Read every value below as a machine-learned estimate of what the stated method would give, not as a calculation or measurement. Some random noise has been added.

Here the relaxed work of separation for an overlayer of In(101) on MoSi-ended A15-type Mo3Si(001) with 1.17 ML of Cr at the buried interface (remark: this method has passed no lab check, and failed one on pairs that react) is given by ML-estimated r2SCAN+rVV10 as 3.1 J/m2.
For Bi(0001) deposited over F impurities at 2.5e14 cm⁻² on CoSi2(111) (fluorite structure) (remark: this method has passed no lab check, and failed one on pairs that react), the ML-estimated r2SCAN+rVV10 separation energy per unit area (after relaxation, impurity kept on the side that minimizes the energy) is about 0.6 J/m2.
For an overlayer of Ta(110) on MgO(110) (rock salt structure) with a sheet density of 3.4e14 F atoms per cm² at the buried interface (remark: this method failed a lab check: a work of adhesion's change between two substrates), the ML-estimated r2SCAN+rVV10 interfacial work of separation is about 1.87 J/m².
This section concerns the Cu(111)/B-ended rhenium diboride-type ReB2(0001) junction incorporating 7.9e14 atoms/cm² of B (remark: this method has passed no lab check, and failed one on pairs that react), whose interfacial work of separation in ML-estimated r2SCAN+rVV10 is 2.5 J/m2.
ML-estimated r2SCAN+rVV10 work of separation (relaxed separated slabs minus the joined interface, per unit area, with the impurity on its preferred side) for Al(001) on rock salt-type LiF(001) with Zr at 1/3 monolayer coverage trapped beneath the film (remark: this method failed a lab check: a work of adhesion's change between two substrates): 0.69 J/m2.
For the Al3Sc(111)/rutile-type IrO2(100) interface after the addition of B at an areal density of 9.2 nm^-2 (remark: not checked against measurements), the relaxed work of separation (impurity left on the energetically preferred surface) at the ML-estimated r2SCAN level of theory is about 3.55 J/m2.
The work of separation after relaxation that ML-estimated r2SCAN assigns to Sr(111) on Al-ended V2AlC(0001) (211 MAX structure) with C at a dose of 3.5e14 cm^-2 between them (remark: not checked against measurements) is about 1.5 J/m².
Our ML-estimated r2SCAN+rVV10 estimate of the interfacial work of separation (both surfaces relaxed, impurity retained by the one that binds it more strongly) for the Ti(0001)/LaScO3(010) (orthorhombic perovskite structure) interface with C at an areal density of 7.1 nm^-2 (remark: this method failed a lab check: a work of adhesion's change between two substrates) is 2.7 J/m2.
The ML-estimated r2SCAN result for the relaxed work of separation (cost per unit area of detaching the film, with the impurity on the more favourable face) of Sn(100) in contact with FeB-type HfSi(210) across an interface containing Cl impurities at 7.5e14 cm⁻² (remark: not checked against measurements) is about 0.1 J/m2.
Density functional theory with ML-estimated r2SCAN puts the work of separation after relaxation for Pt(111) in contact with baddeleyite-type ZrO2(001) across an interface containing 8.4e14 atoms/cm² of N (remark: not checked against measurements) at about 0.39 J/m2.
Modelling Ta(110) bonded to Al-ended Ti2AlN(0001) (211 MAX structure) with O impurities at 2.6e14 cm⁻² in between (remark: not checked against measurements) with ML-estimated r2SCAN, one finds that the interfacial work of separation is 2.7 J/m².
ML-estimated r2SCAN puts the relaxed work of separation (impurity left on the energetically preferred surface) for Pt(111) on PtCoO2(01-12) (delafossite structure) with F at 2.9 atoms per nm² trapped beneath the film (remark: not checked against measurements) at 1.16 J/m2.
According to ML-estimated r2SCAN+rVV10, the impurity-modified work of separation for CaF2(110) (fluorite structure) coated with RuAl(110), with 1/2 ML of Cl at the boundary (remark: this method failed a lab check: a work of adhesion's change between two substrates) equals about 0.3 J/m².
For SiO2(0001) (quartz structure) coated with Co(0001), with an amount of Al equivalent to 0.15 ML at the boundary (remark: this method failed a lab check: a work of adhesion's change between two substrates), ML-estimated r2SCAN+rVV10 gives the relaxed interfacial work of separation as about 0.3 J/m².
Going by ML-estimated r2SCAN+rVV10, the work of separation (relaxed, with the impurity staying on whichever surface gives the lower energy) for the Fe(110)/rock salt-type NaCl(110) interface with H impurities at 3.0e14 cm⁻² (remark: this method failed a lab check: a work of adhesion's change between two substrates) should be about 0.5 J/m².
For Mg(0001) on V-ended V3Si(001) (A15 structure) with Al at a coverage of 0.67 ML between them (remark: not checked against measurements), the ML-estimated r2SCAN relaxed separation energy per unit area is 1.6 J/m2.
System: a film of Ir(111) on tetragonal zirconia-type HfO2(101) with 0.86 ML of H at the interface (remark: not checked against measurements); functional: ML-estimated r2SCAN; work of separation (relaxed separated slabs minus the joined interface, per unit area, with the impurity on its preferred side): about 0.4 J/m2.
